Ti2O(PO4) (C2/c, No. 15) was studied in ML-r2SCAN+U (remark: without LO-TO splitting), where its highest phonon wavenumber at q = 0 (without LO–TO splitting) equals 1070 cm-1.
Within ML-r2SCAN+rVV10, ordered Mg0.75Cd2.25SO2 (P2_1/c, No. 14) (remark: without LO-TO splitting) is found to have a highest phonon wavenumber at q = 0 (without LO–TO splitting) of 600 cm-1.
Within ML-r²SCAN, Ca4K2Lu3B3O18 (Cm, No. 8) (remark: without LO-TO splitting) is found to have a highest phonon wavenumber at q = 0 (without LO–TO splitting) of 1442 cm-1.
InGa6HgGe3As4S10 (P-421m) was studied in ML-r²SCAN (remark: without LO-TO splitting), where its highest phonon wavenumber at q = 0 (without LO–TO splitting) equals 373 cm-1.
Within ML-r²SCAN, Tl3InSe3S9N4 (R-3c, No. 167) (remark: without LO-TO splitting) is found to have a highest phonon wavenumber at q = 0 (without LO–TO splitting) of 1263 cm-1.
Within ML-r²SCAN, Ca5La2O8 (Immm) (remark: without LO-TO splitting) is found to have a highest phonon wavenumber at q = 0 (without LO–TO splitting) of 532 cm-1.
Within ML-r²SCAN, PaOF3 (Cc) (remark: without LO-TO splitting) is found to have a highest phonon wavenumber at q = 0 (without LO–TO splitting) of 757 cm-1.
Hf2FeNiBi2 (I-42d, No. 122) was studied in ML-r2SCANh (remark: without LO-TO splitting), where its highest phonon wavenumber at q = 0 (without LO–TO splitting) equals 255 cm-1.
Ba4GaTaO8 (Cmmm, No. 65) was studied in ML-r²SCAN (remark: without LO-TO splitting), where its highest phonon wavenumber at q = 0 (without LO–TO splitting) equals 746 cm-1.
Within ML-r²SCAN, Sc4BiSb2 (I-42d, No. 122) (remark: without LO-TO splitting) is found to have a highest phonon wavenumber at q = 0 (without LO–TO splitting) of 231 cm-1.
Within ML-r2SCAN+U, BiMg2MnO6 (R3) (remark: without LO-TO splitting) is found to have a highest phonon wavenumber at q = 0 (without LO–TO splitting) of 626 cm-1.
Within ML-r²SCAN, Mg4CoMo3O15 (Imm2) (remark: without LO-TO splitting) is found to have a highest phonon wavenumber at q = 0 (without LO–TO splitting) of 959 cm-1.
SrCaPaTaO7 (P-1) was studied in ML-r2SCAN+U (remark: without LO-TO splitting), where its highest phonon wavenumber at q = 0 (without LO–TO splitting) equals 816 cm-1.
Within ML-r²SCAN, magnesium selenate (Pnma, No. 62) (remark: without LO-TO splitting) is found to have a highest phonon wavenumber at q = 0 (without LO–TO splitting) of 968 cm-1.
Cs2RaPuO6 (P21/c) was studied in ML-r²SCAN (remark: without LO-TO splitting), where its highest phonon wavenumber at q = 0 (without LO–TO splitting) equals 736 cm-1.
Y10Ni3Au3 (Pnma, No. 62) was studied in ML-r²SCAN (remark: without LO-TO splitting), where its highest phonon wavenumber at q = 0 (without LO–TO splitting) equals 198 cm-1.
Within ML-r2SCAN+rVV10, ZnIn3SiSnS7 (P-1) (remark: without LO-TO splitting) is found to have a highest phonon wavenumber at q = 0 (without LO–TO splitting) of 517 cm-1.
C8HKN4O2 (P-1) was studied in ML-r2SCAN+rVV10 (remark: without LO-TO splitting), where its highest phonon wavenumber at q = 0 (without LO–TO splitting) equals 3126 cm-1.
AgPtRhO4 (Imma, No. 74) was studied in ML-r²SCAN (remark: without LO-TO splitting), where its highest phonon wavenumber at q = 0 (without LO–TO splitting) equals 622 cm-1.
CsK2YNb2O8 (P-3m1, No. 164) was studied in ML-r2SCAN+U (remark: without LO-TO splitting), where its highest phonon wavenumber at q = 0 (without LO–TO splitting) equals 925 cm-1.
ZrTi2Si (P-6m2, No. 187) was studied in ML-r²SCAN (remark: without LO-TO splitting), where its highest phonon wavenumber at q = 0 (without LO–TO splitting) equals 340 cm-1.
Pa3Be3Al9GeC12 (P-1, No. 2) was studied in ML-r²SCAN (remark: without LO-TO splitting), where its highest phonon wavenumber at q = 0 (without LO–TO splitting) equals 887 cm-1.
Sr2FeZrO6 (P4/mmm, No. 123) was studied in ML-r2SCAN+U (remark: without LO-TO splitting), where its highest phonon wavenumber at q = 0 (without LO–TO splitting) equals 716 cm-1.
Ra4MgO5 (C2/m, No. 12) was studied in ML-r2SCAN+U (remark: without LO-TO splitting), where its highest phonon wavenumber at q = 0 (without LO–TO splitting) equals 473 cm-1.
Fe2Cr3O12 (P-1, No. 2) was studied in ML-r2SCAN+U (remark: without LO-TO splitting), where its highest phonon wavenumber at q = 0 (without LO–TO splitting) equals 1031 cm-1.
Ni3Fe4(PO4)6 (P-1) was studied in ML-r2SCAN+U (remark: without LO-TO splitting), where its highest phonon wavenumber at q = 0 (without LO–TO splitting) equals 1192 cm-1.
Within ML-r2SCAN+U, Mn2As(PO4)3 (P1, No. 1) (remark: without LO-TO splitting) is found to have a highest phonon wavenumber at q = 0 (without LO–TO splitting) of 1192 cm-1.
ordered CdZr0.5Ti0.5SiO5 (P-1, No. 2) was studied in ML-PBE0 (remark: without LO-TO splitting), where its highest phonon wavenumber at q = 0 (without LO–TO splitting) equals 1000 cm-1.
KSbP2Se4S2 (P2_1/m, No. 11) was studied in ML-r2SCAN+rVV10 (remark: without LO-TO splitting), where its highest phonon wavenumber at q = 0 (without LO–TO splitting) equals 581 cm-1.
Within ML-r²SCAN, RbNaReH9 (Pnma) (remark: without LO-TO splitting) is found to have a highest phonon wavenumber at q = 0 (without LO–TO splitting) of 2113 cm-1.
Ba4Cr2NbS9 (P321, No. 150) was studied in ML-r²SCAN (remark: without LO-TO splitting), where its highest phonon wavenumber at q = 0 (without LO–TO splitting) equals 379 cm-1.
Within ML-r²SCAN, Na4Mn5Hg2Mo2O19 (C2, No. 5) (remark: without LO-TO splitting) is found to have a highest phonon wavenumber at q = 0 (without LO–TO splitting) of 842 cm-1.